About these data: all values are estimated by a machine-learned model of the named method and are neither calculated nor measured. Some random noise has been added.

ML-r²SCAN predicts the segregation energy (dopant energy at the best interface site minus that inside the semiconductor) for substitutional Be on the Si site at an interface site in the Ru/Si(110) stack (remark: an idealized interface) to be -2.25 eV.
If ML-HSE06 is used for the (Li<sub>i</sub>–Pd<sub>Si</sub>) defect complex in zinc-blende SiGe (ordered alloy phase), the resulting binding energy of the complex (neutral defects, isolated defects minus complex) is 1.47 eV.
With exchange and correlation described by ML-HSE06, the complex binding energy (neutral pair from neutral constituents, positive = bound) for La on In's site next to interstitial Zn in InGaZnO4 (P2/m, an ordered alloy) is about 0.2 eV.
Estimated segregation energy per dopant atom for Se on the Si sublattice in the interfacial region of Pd/Si(111) (remark: an idealized interface) (ML-r²SCAN): -2.15 eV.
The value we adopt for the ML-r²SCAN relaxed work of separation (impurity left on the energetically preferred surface) of the Ir(111)/Nb2O5(110) (B-type pentoxide structure) boundary decorated with Mg at 2.7 atoms per nm² (remark: not checked against measurements) is 1.71 J/m².
The table lists the ML-HSE06 binding energy (energy released when two neutral defects form a neutral pair) for As substituting for Se with an added Zr atom on top of the layer as its nearest neighbour in single-layer MoSe2 as about 1.4 eV.
The table lists the ML-r²SCAN best-site segregation energy (interface minus semiconductor interior) for C substituting for Si at the plane of contact between Hf2Au and Si(110) (remark: an idealized interface) as about -2.2 eV.
For reference, the ML-HSE06 binding energy for neutral defects (positive means attraction) for a vacancy–Y defect pair (V(O)–Y(Sn)) in α-SnO (P4/nmm, #129) is 0.28 eV.
The ML-HSE06 functional places the binding energy (positive if they attract) (between neutral defects) for substitutional Bi neighboring substitutional Cd in Si at 1.9 eV.
At the ML-HSE06 level, the interstitial-to-cluster binding energy for an extra Ta atom between lattice sites added to a monovacancy with two Sn substituted in its first shell in Si (remark: all defects neutral) is 2.3 eV.
Next is a tin substitutional on zinc adjacent to a manganese substitutional on zinc (Sn<sub>Zn</sub>–Mn<sub>Zn</sub>) in cubic ZnS, where ML-HSE06 puts the pairing energy (positive if bound) for neutral pair from neutral constituents at 1.20 eV.
ML-r²SCAN interface segregation energy for the F interstitial at the junction of CaAl2 and Si(111) (remark: an idealized interface): -3.8 eV.
The ML-r2SCAN+rVV10 number for the relaxed work of adhesion of W(110) in contact with MgO(110) (rock salt structure) across an interface containing Cl at an areal density of 6.7 nm^-2 (remark: this method failed a lab check: a work of adhesion's change between two substrates) is about 0.6 J/m².
